Gd3Pd2 in No. 14 was studied in ML-r²SCAN, where its elastic modulus equals 47.9 GPa.
Within ML-r²SCAN, La5AgZr4 in P4/mmm is found to have a first (lowest) plasmon energy of 11.2 eV.
Ba5Nd3Se8 in No. 166 was studied in ML-r²SCAN, where its mean imaginary part of the interband dielectric function from 800 to 2500 nm equals 0.6.
Ag4O4Ti in No. 86 was studied in ML-r²SCAN, where its binding energy E_pol of a hole polaron equals 65 meV.